- HgAg2F8 in I422: ML-r2SCAN vibrational Helmholtz free energy at 100 K 42.0 meV per atom
- tetragonal CoSb₂O₄ in P4₂/m: ML-r2SCAN+U vibrational Helmholtz free energy at 100 K 55.0 meV per atom
- tetragonal Mn₂HO₂F₂ in P4₁2₁2: ML-r2SCAN+U vibrational Helmholtz free energy at 100 K 91.2 meV per atom
- orthorhombic LaRhGe₂ in Pmmm: ML-r2SCAN vibrational Helmholtz free energy at 100 K 21.1 meV per atom
- AlInCu2Mo4Se5S7 in I-42m: ML-r2SCAN vibrational Helmholtz free energy at 100 K 38.6 meV per atom
- Li4Be3(AsO4)3Cl in P-43n: ML-r2SCAN vibrational Helmholtz free energy at 100 K 86.1 meV per atom
- Cs7GeAs7S15 in P1: ML-r2SCAN+rVV10 vibrational Helmholtz free energy at 100 K 21.7 meV per atom
- monoclinic CdZrSe₃ in P2₁/m: ML-r2SCAN+rVV10 vibrational Helmholtz free energy at 100 K 17.5 meV per atom